monoclinic La2MgAg3 [Cm] | ML-DFT-r2SCAN | DOS at E_F 0.79 per eV per atom
orthorhombic BaAu2Ag10 [Fmmm] | ML-DFT-r2SCAN | DOS at E_F 0.271 per eV per atom
orthorhombic Hf2Pa2HSeCl3 [Pmmm] | ML-r2SCAN+rVV10 | DOS at E_F 0.405 per eV per atom
tetragonal Ir2Pt3GaSn4 [P-4m2] | ML-DFT-r2SCAN | DOS at E_F 0.337 per eV per atom
tetragonal MnNi3Pt4 [I4/mmm] | ML-DFT-r2SCAN | DOS at E_F 0.89 per eV per atom
trigonal Ca5Rh2Pt2 [P-3] | ML-DFT-r2SCAN | DOS at E_F 0.385 per eV per atom
monoclinic La6Ru3Te [P2_1/m] | ML-DFT-r2SCAN | DOS at E_F 0.513 per eV per atom
Ca6Cu2PdPt3 [P1] | ML-DFT-r2SCAN | DOS at E_F 0.344 per eV per atom